Crystal & Symmetry & Functional & Mean atomic volume [A^3/atom] \\
\hline
BeIn2S4 & No. 82 & ML-r2SCAN+rVV10 & 22 \\
La8O5(BO4)(BO3)3 & C2/m & ML-r2SCAN & 14 \\
KCa8Pt8P8 & No. 10 & ML-r2SCAN+rVV10 & 20 \\
Na2MgMnO4 & No. 10 & ML-r2SCAN+U & 10.3 \\
In8Ga5Sn & I-4 & ML-r2SCAN & 24 \\
CrGa2Zn8 & No. 12 & ML-r2SCAN & 15 \\
GeTeSe & P63/mmc & ML-r2SCAN+rVV10 & 27 \\
FrK2SeF & Pna21 & ML-r2SCAN & 32 \\